Rough figures, taken from calculations and perturbed at random

bixbyite scandium oxide, H diffusing interstitially, q = +1; approximate HSE06 hybrid DFT; migration barrier (in all three dimensions): 1.13 eV
hcp cobalt, V(Co)-mediated Mo(Co) diffusion; approximate r2SCAN meta-GGA; migration barrier (in all three dimensions): 0.58 eV
diamond-cubic carbon, Na diffusing interstitially, q = +1; approximate r2SCAN meta-GGA; migration barrier (in all three dimensions): 2.28 eV
hexagonal boron nitride, As diffusing interstitially, q = -1; approximate r2SCAN meta-GGA; migration barrier (within the (0 0 1) plane): 0.14 eV
zinc-blende boron arsenide, Si diffusing interstitially, q = 0; approximate r2SCAN meta-GGA; migration barrier (in all three dimensions): 1.91 eV
zinc-blende ZnS, V(Zn)-mediated Ni(Zn) diffusion, q = -2, unpaired electrons: 2; approximate HSE06 hybrid DFT; migration barrier (in all three dimensions): 1.2 eV
MoS2 (P63/mmc), N migration by the vacancy mechanism, bulk 2H, on S's site, paired with a vacancy of S, charge +1; approximate HSE06 hybrid DFT (remark: In r2SCAN, at the highest saddle, a mostly empty level lies below the host's valence edge, so the defect may not quite hold this charge there); migration barrier (within the (0 0 1) plane): 3.51 eV
rock-salt tantalum carbide, V(Ta)-mediated Cr(Ta) diffusion; approximate r2SCAN meta-GGA (remark: The lowest form has the vacancy as far from the guest as the definition allows, so they may repel, and be kept together only by the definition); migration barrier (in all three dimensions): 4.75 eV